Estimates, from a fitted model

# ML-estimated lattice constant [nm]; ML-estimated bulk modulus [GPa]; ML-estimated elastic modulus [gigapascals]; ML-estimated volume per atom [Å³]; ML-estimated thermal conductivity [W/(m K)]
La2FeO2 (I4/mmm, #139) 0.4244 99 120 18.0 3.25
Rb3EuCl6 (Fm-3m, #225) 1.095 16.4 19 35 1.11
Rh0.99Ir0.01 (Fm-3m, #225) 0.4256 271 370 13.8 158
MgO6 (Pm-3m) 0.4979 26.7 54 12.4 3.66
Ba2Ag10As4S13 (I-43m) 0.961 36.9 35 23 0.244
Zn0.75Ni0.25O (P63mc) 0.3299 153 140 10.9 9.2
Cd2GaSb3 (P-4m2, #115) 0.649 48.1 56 29 2.23
TbB2Pd3 (P6/mmm, #191) 0.5358 177 190 13.5 23.1
Mn0.6Cu0.4Pt3 (Pm-3m, #221) 0.4050 231 220 14.6 35.1
Rb0.93V0.9Cu1.1F6 (Fd-3m, #227) 1.033 36.0 45 14.6 0.90
Mg(FeSn)6 (P6/mmm) 0.5332 109 150 16.9 5.3
Gd6Co23Ge (Fm-3m) 0.739 130 140 14.4 10.3
Cs2WO2.4Cl3.6 (Fm-3m, #225) 0.932 12.6 15 27 0.71
ZnAsSe3 (R-3, #148) 0.679 33.1 43 24 1.37
FePdPt2 (P4/mmm, #123) 0.3371 226 220 14.3 46.4
EuBi2S (I4/mmm) 0.4498 35.7 48 30 5.3